# Machine-learning estimates for materials that may not exist (not first-principles results)

Ti4HfRh3 (space group I222) by ML-r²SCAN -> density of states at the Fermi level 0.78 per eV per atom
CuZr₂Si₄SbTe (space group I4mm, no. 107) by ML-r²SCAN -> density of states at the Fermi level 0.221 per eV per atom
Y₃Ga₁₈Cu₆Ge₃Au₅ (space group P3m1, no. 156) by ML-r²SCAN -> density of states at the Fermi level 0.279 per eV per atom
HfMgTe (space group Cmcm, no. 63) by ML-optB86b-vdW -> density of states at the Fermi level 0.380 per eV per atom
Zn₂MgLa₃ (space group R-3m, no. 166) by ML-r²SCAN -> density of states at the Fermi level 0.99 per eV per atom
ZnV₂Sr₃Ba₆Ge₉ (space group P4/mmm, no. 123) by ML-r²SCAN -> density of states at the Fermi level 0.292 per eV per atom
ScHfIrPt (space group F-43m) by ML-r²SCAN -> density of states at the Fermi level 0.62 per eV per atom
Au₃PdZn₂ (space group P4mm, no. 99) by ML-r²SCAN -> density of states at the Fermi level 0.288 per eV per atom